compound; space group; functional; result
C17H9ClO3; #2; ML-r²SCAN+rVV10 shifted to the HSE06 gap; predicted offset of the absorption onset above the band gap 0.051 eV
KNaTiF6; F-43m; ML-DFT (r2SCAN); integrated IR intensity (strongest peak) 1709 km/mol
K2Mo4O13; #91; ML-HSEsol; density ρ 3.73 g/cm^3
La6GeAu2Se3S2; P2/m; ML-r²SCAN+rVV10; lowest plasmon frequency 12.1 eV